LaAsSe2S2 (Cm, #8) by ML-r2SCAN and r2SCAN+rVV10 -> static k value 11.3